Machine-learning estimates for possibly hypothetical materials:

Compound	Space group	Case	Method	Remark	Result
amorphous Ti0.7Si0.3O1.22N0.52 on top of GaN	-	-	ML-r2SCAN with hybrid band edges	a learned potential made the glass; this method failed a lab check	ΔEc (Ti0.7Si0.3O1.22N0.52 relative to GaN) 0.69 eV
Cs6Rb2Pd	Fm-3m	(111) slab	an ML model of the study of adsorption in HSE06+D4 (starting from r2SCAN's structures)	-	COOH adsorption energy (HSE06+D4) -1.39 eV
junction between In0.5Al0.0625Ga0.4375As and In0.625Ga0.375As0.25P0.75, coherently strained to (001)-oriented InP	-	-	ML-HSE06 + SOC	this method failed a lab check	electron barrier from In0.5Al0.0625Ga0.4375As into In0.625Ga0.375As0.25P0.75 0.22 eV
Fm-3m TmN(100) on Pm-3m SrTiO3(110)	-	-	ML-r2SCAN+rVV10	this method failed a lab check	work of separation 0.91 J m-2